Estimated by a model fitted to DFT

compound & symmetry & system & method & result \\
\hline
theta-Al2O3 & - & complex of a Re atom occupying an Al site and Se at an O site & surrogate HSE06 & binding energy for E_F pinned at the valence band's top -1.68 eV \\
m-HfO2 & - & complex of N replacing an O atom and a K interstitial & surrogate HSE06 & stabilization energy of the pair in N_O(+5) + K_i(+1) → N_O–K_i(+6) -0.53 eV \\
3C-SiC & F-43m & O substituting for C paired with interstitial Cl & ML-HSE06 & binding energy associated with O_C(+2) + Cl_i(+1) → O_C–Cl_i(+3) -0.67 eV \\
zinc-blende GaAs & - & S occupying one As site directly beside one Nb atom in place of a host Ga atom & surrogate HSE06 & pair binding energy for a Fermi level at the conduction band's bottom 0.39 eV \\
wurtzite GaN & P63mc & Cr atom at an interstitial site beside Ca substituting for Ga & ML-estimated HSE06 & complex binding energy for total charge +1 1.5 eV \\
alpha-quartz SiO2 & P3221 & nearest-neighbour configuration of Al substituting for Si and Ga occupying one O site & estimated HSE06 & stabilization energy of the pair in Al_Si(-1) + Ga_O(+1) → Al_Si–Ga_O(0) 1.74 eV \\
β-Ga2O3 & - & Co atom at an interstitial site beside P on the O site & ML-estimated HSE06 & binding energy (positive if they attract) (P_O(0) + Co_i(+1) → P_O–Co_i(+1)) 0.96 eV \\